Machine-learning estimates, not calculations

estimated r2SCAN+rVV10 gives CoSn₂(101) [I4/mcm] on AgScO₂(011̄2) [R3̄m] (remark: this method failed a lab check: work of separation) a work of separation (WoS) of 0.77 J m-2.